# Approximate values from a learned model for possibly hypothetical materials (not simulated directly)

With ML-r2SCAN+rVV10, we obtain for Ba₄La₃YSe₈ in R3̄m an imaginary dielectric function ε2 (interband only) at 1.25 eV of 1.3. Calculations on NiTaF₆ in C2/m with ML-r2SCAN+rVV10 shifted to the HSE06 gap yield a Δn at 589 nm of 0.023.